At the ML-r²SCAN with HSE06 band edges level, O-site C in trigonal SrSnTeO₆ (#149) (remark: further charges may be stable) shows an acceptor ionization energy (0/−1) of 3.94 eV.